Surrogate-model predictions

Calculations on a Na atom at an interstitial site beside a Cu interstitial in α-quartz SiO2 with ML-estimated HSE06 (remark: shallow levels aren't counted) yield a position of the +2/0 level above the VBM of 4.46 eV.
Calculations on interstitial Na beside a F atom occupying an O site in HfSiO4 (I41/amd) with ML-estimated HSE06 yield a binding energy (Fermi level at the conduction band's bottom) of 0.37 eV.
Calculations on an iron atom at an interstitial site beside arsenic on the silicon site in diamond cubic Si with ML-HSE06 yield a binding energy (Fermi level at mid-gap) of -0.17 eV.
With surrogate r2SCAN, we obtain for S on O moving with a neighbouring V_O carrying total charge -2 in monoclinic HfO2 a migration enthalpy of 3.35 eV.
With surrogate HSE06, we obtain for Ca on B's site next to interstitial H in cubic BN a binding energy in the neutral charge state of 5.48 eV.
With estimated HSE06, we obtain for C-site O with an adjacent C vacancy, q = -1 in SiC (4H) a migration enthalpy of 3.81 eV.
Calculations on a complex of a C atom occupying a N site and F replacing a N atom in wurtzite GaN (P63mc) with ML-HSE06 yield a binding energy of the pair in charge state +1 of 1.12 eV.
Calculations on Re on Ga's site next to Ti on Ga's site in InGaZnO4 (P2/m) (an ordered alloy) with ML-estimated HSE06 yield a binding energy of the pair in charge state +5 of -1.07 eV.
Calculations on a nearest-neighbor pair of a Ta atom occupying an Al site and an Ag atom occupying an Al site in α-Al2O3 with surrogate HSE06 yield a pair binding energy at total charge -1 of 1.22 eV.
With ML-predicted HSE06, we obtain for Nb on Ge's site next to interstitial F in alpha-quartz GeO2 (P3121) a binding energy (positive if they attract) (Fermi level at the conduction band's bottom) of 0.62 eV.
Calculations on the Ti_Ga-Zn_Ga pair in zinc-blende GaP (F-43m) with ML-HSE06 yield a binding energy with the Fermi level at the valence band's top of 0.42 eV.
With surrogate r2SCAN, we obtain for Cr_Au bound to a nearest-neighbour Au vacancy in Au (fcc) a diffusion barrier of 0.63 eV.
With estimated HSE06, we obtain for a vacancy of Zn next to interstitial Co in B4 ZnO (remark: shallow levels aren't counted) a position of the +1/0 level above the VBM of 1.17 eV.
With estimated HSE06, we obtain for a vacant N site beside Zn replacing a Si atom in β-Si3N4 (P63/m) a binding energy with the Fermi level at mid-gap of 3.08 eV.
Calculations on Te on the Ge site paired with a Li atom at an interstitial site in germanium with ML-estimated HSE06 yield a binding energy in the neutral charge state of 0.06 eV.
With surrogate HSE06, we obtain for barium in place of one zirconium atom paired with a fluorine atom at an interstitial site in monoclinic ZrO2 (P21/c) a neutral complex dissociation energy of 1.53 eV.